# Approximate values from a learned model for known or invented materials (not first-principles results)

At the ML-DFT-r2SCAN level, melt-quenched amorphous Si0.59Ti0.41OxNy (N/(N+O) = 0.21) (remark: a learned potential made the glass) shows a static dielectric constant of 10.2.

According to ML-DFT-r2SCAN, melt-quenched amorphous Al59B41 (2.608 g/cm3) (remark: a learned potential made the glass) has a static dielectric constant of 18.4.